Learned estimates of DFT results for known or invented materials:

Calculations on the (110) face of YFe3Ge2 (yttrium iron germanide) [C2/m] with ML-RPBE yield an energy of hydrogen adsorption with the revised Perdew–Burke–Ernzerhof (RPBE) functional of -0.57 eV.
Calculations on the (001) surface of Y10Sn4C3 [I4/mmm] with ML-RPBE yield an energy of oxygen adsorption with the revised Perdew–Burke–Ernzerhof (RPBE) functional of -1.19 eV.
Calculations on a La1 O4 Ta1(010) slab [Cm] with ML-RPBE yield an energy of hydrogen adsorption with the revised Perdew–Burke–Ernzerhof (RPBE) functional of 0.70 eV.
Calculations on the (001) face of SnTiPd intermetallic [Amm2] with an ML model of the study of adsorption in HSE06 (starting from r²SCAN+rVV10's structures) yield a ΔE_O* (HSE06) of -0.97 eV.
With an ML model of the study of adsorption in HSE06 (starting from r²SCAN's structures), we obtain for an Al13 In10 La1 O39 Sc2(11-3) slab [P-1] a ΔE_F* (HSE06) of 0.46 eV.
With ML-r²SCAN, we obtain for the (10-10) face of TiNb5C3 (titanium niobium carbide) [P31m] a r²SCAN adsorption energy of N of -2.82 eV.
Calculations on the (311) surface of Mg2AuZn3 [P4332] with ML-r²SCAN yield an energy of adsorption of CH3 (r²SCAN meta-GGA) of 0.49 eV.
Calculations on the (20-1) surface of K3Lu6Te12Pd4Pb9 [Cm] with ML-RPBE yield an energy of nitrogen adsorption with the revised Perdew–Burke–Ernzerhof (RPBE) functional of 0.96 eV.